LaInS3 (I41/amd), (001) surface
functional: ML-r²SCAN+rVV10
ionization potential: 6.3 eV

KSbO<sub>3</sub>/Sr<sub>0.5</sub>Pb<sub>0.5</sub>Sn<sub>0.75</sub>Ge<sub>0.25</sub>O<sub>3</sub> heterojunction on SrHf<sub>0.25</sub>Ti<sub>0.75</sub>O<sub>3</sub>(001)
functional: an ML model of a dielectric-dependent hybrid+SOC
remark: this method failed a lab check
conduction band lineup (second layer measured from the first layer): 2.4 eV

C<sub>16</sub>H<sub>12</sub>Cd<sub>3</sub>N<sub>2</sub>O<sub>16</sub> (P-1)
functional: ML-HSE06
electronic contribution to the dielectric constant: 2.9

Hg<sub>3</sub>Zn<sub>7</sub>Ge<sub>10</sub>As<sub>20</sub> (C2), (31-2) face
functional: ML-r2SCAN
surface energy σ: 0.6 J/m^2

Zr<sub>3</sub>Si<sub>2</sub>Ge (P-4)
functional: ML-HSE06
predicted band gap E<sub>g</sub>: 0.0 eV

amorphous SiSrCaON (20.3 at.% Si, 15.8 at.% Sr, 5.4 at.% Ca, 52.1 at.% O and 6.4 at.% N)
functional: ML-r²SCAN+rVV10
remark: a learned potential made the glass
mass per unit volume: 3.5 g/cm3

BaH2 (Fm-3m)
functional: ML-HSE06
predicted band gap E<sub>g</sub>: 2.8 eV

TaRu/AlGaN<sub>2</sub>(0001) interface
functional: ML-r2SCAN
interface energy: 1.1 J/m^2